# A fitted model's guesses for possibly hypothetical materials (not calculations)

Calculations on Ge0.05As0.37Sb0.06Te0.52 glass with ML-r2SCAN+D3 (remark: a learned potential made the glass) yield a formation energy E_f of 0.1 eV per atom.